Surrogate-model predictions

{"formula": "wurtzite GaN", "sg": "P63mc", "case": "missing Ga atom beside Li on the Ga site", "xc": "ML-predicted HSE06", "binding energy (attraction positive) for Li_Ga(-2) + v_Ga(-1) → Li_Ga–v_Ga(-3) [eV]": -0.49}
{"formula": "tetragonal SrTiO3", "case": "Hf atom occupying a Ti site beside Fe at a Sr site", "xc": "ML-HSE06", "remark": "shallow levels aren't counted", "0/-1 charge-state transition energy above the VBM [eV]": 2.97}
{"formula": "3C-SiC", "case": "nearest-neighbour pair of an interstitial O atom and one F atom in an interstitial position", "xc": "ML-estimated HSE06", "energy released by the reaction F_i(-1) + O_i(0) → F_i–O_i(-1) [eV]": 0.85}
{"formula": "ZrO2", "case": "N on the O site paired with a O vacancy carrying total charge +3, monoclinic", "xc": "surrogate r2SCAN", "activation energy for migration [eV]": 1.79}
{"formula": "Ta", "sg": "Im-3m", "case": "vacancy-mediated Sb diffusion, bcc, on Ta's site, paired with a vacancy of Ta", "xc": "ML-estimated r2SCAN", "energy barrier for diffusion (excluding formation) [eV]": 1.05}
{"formula": "wurtzite ZnO", "case": "Re_Zn substitution next to interstitial zinc", "xc": "surrogate HSE06", "remark": "shallow levels aren't counted", "E(+2/+1) − E_VBM [eV]": 2.17}
{"formula": "hexagonal BN", "case": "extra, interstitial nickel atom beside phosphorus in place of one boron atom", "xc": "surrogate HSE06", "remark": "shallow levels aren't counted", "+3/+2 thermodynamic level below the CBM [eV]": 5.48}
{"formula": "rutile germanium(IV) oxide", "case": "pair made of Ni at an interstitial site and vanadium at an interstitial site", "xc": "surrogate HSE06 hybrid DFT", "pair binding energy (isolated defects minus complex) for EF at the VBM [eV]": -1.6}
{"formula": "β-Ga2O3", "sg": "C2/m", "case": "S on O's site next to interstitial O", "xc": "ML-estimated HSE06", "binding energy for S_O(+4) + O_i(+1) → S_O–O_i(+5) [eV]": 1.26}
{"formula": "rhombohedral LaAlO3", "sg": "R-3c", "case": "V_La-Co_i complex", "xc": "ML-HSE06", "binding energy associated with v_La(-3) + Co_i(0) → v_La–Co_i(-3) [eV]": 1.31}
{"formula": "monoclinic HfO2", "case": "nearest-neighbour pair of a single K interstitial and one Ti atom in place of a host Hf atom", "xc": "surrogate HSE06", "energy released by the reaction Ti_Hf(+1) + K_i(+1) → Ti_Hf–K_i(+2) [eV]": 0.36}
{"formula": "Si", "case": "F_Si bound to a nearest-neighbour Si vacancy [-1], diamond-cubic", "xc": "surrogate r2SCAN", "long-range migration barrier [eV]": 2.43}
{"formula": "β-Si3N4", "case": "Ta_Si-Mn_i pair", "xc": "ML-HSE06", "binding energy at E_F = mid-gap [eV]": 0.65}
{"formula": "HfZrO4", "sg": "Pc", "case": "Li replacing a Zr atom next to a Te_O substitution, an ordered alloy", "xc": "ML-HSE06", "remark": "shallow levels aren't counted", "ε(+1/-1) − E_V [eV]": 2.38}
{"formula": "rutile SnO2", "sg": "P42/mnm", "case": "single C atom replacing O with a single Br atom replacing O as its nearest neighbour", "xc": "estimated HSE06", "remark": "shallow levels aren't counted", "transition level above valence band (+5/+3) [eV]": 1.13}
{"formula": "crystalline InGaZnO4, with Ga and Zn ordered in rows", "case": "O substituting for Ga in the first coordination shell of substitutional Ca on the Zn site", "xc": "estimated HSE06", "binding energy associated with Ca_Zn(0) + O_Ga(+1) → Ca_Zn–O_Ga(+1) [eV]": 0.64}
{"formula": "zinc-blende ZnS", "sg": "F-43m", "case": "nearest-neighbor pair of a sodium atom at an interstitial site and iodine on the sulfur site", "xc": "estimated HSE06", "binding energy, neutral complex from neutral partners [eV]": 0.9}
{"formula": "rutile TiO2", "sg": "P42/mnm", "case": "nearest-neighbor pair of interstitial F and Te substituting for O", "xc": "ML-estimated HSE06", "energy gain upon Te_O(0) + F_i(-1) → Te_O–F_i(-1) [eV]": 0.31}
{"formula": "α-quartz SiO2", "case": "nearest-neighbour pair of a single N interstitial and Ga occupying one Si site", "xc": "estimated HSE06", "binding energy (positive if they attract) (Ga_Si(0) + N_i(+2) → Ga_Si–N_i(+2)) [eV]": 1.86}
{"formula": "zinc-blende GaAs", "case": "first-neighbour pair formed by an empty As lattice site and interstitial Li", "xc": "ML-estimated HSE06", "remark": "shallow levels aren't counted", "depth of the 0/-2 level below the CBM [eV]": 0.11}
{"formula": "wurtzite AlN", "sg": "P63mc", "case": "nearest-neighbour configuration of one P atom in place of a host N atom and a single Mg atom replacing Al", "xc": "ML-HSE06", "remark": "shallow levels aren't counted", "location of ε(+5/+4) above the valence band edge [eV]": 0.28}
{"formula": "diamond-cubic Ge", "case": "Te on Ge's site next to interstitial H", "xc": "ML-estimated HSE06", "binding energy evaluated at mid-gap [eV]": 1.16}
{"formula": "c-BAs", "case": "extra C atom between lattice sites as a nearest neighbour of Ti at a site normally held by B", "xc": "surrogate HSE06", "binding energy (positive if they attract) (Ti_B(0) + C_i(0) → Ti_B–C_i(0)) [eV]": 0.61}
{"formula": "sapphire (Al2O3)", "case": "Hf_Al-Sn_Al pair", "xc": "ML-estimated HSE06", "pair binding energy for a Fermi level at the valence band's top [eV]": -0.41}
{"formula": "zinc-blende InP", "case": "extra, interstitial C atom next to interstitial H", "xc": "estimated HSE06", "remark": "shallow levels aren't counted", "position of the 0/-1 level above the VBM [eV]": 1.33}
{"formula": "hexagonal La2O3", "sg": "P-3m1", "case": "first-neighbour pair formed by the C-on-La substitution and one Cl atom in an interstitial position", "xc": "ML-predicted HSE06", "neutral-state association energy [eV]": 3.77}
{"formula": "cuprite (Cu2O)", "case": "H interstitial beside a Sb_Cu substitution", "xc": "estimated HSE06", "binding energy (positive if they attract) (between neutral defects) [eV]": 0.73}
{"formula": "SiGe, ordered as zinc blende (the real alloy is random)", "case": "K atom at an interstitial site beside a P_Ge substitution", "xc": "estimated HSE06", "binding energy evaluated at the valence band's top [eV]": -0.35}
{"formula": "C", "case": "-1 state of As atom at an interstitial site, diamond-cubic", "xc": "ML-r2SCAN", "energy barrier for diffusion (excluding formation) [eV]": 5.17}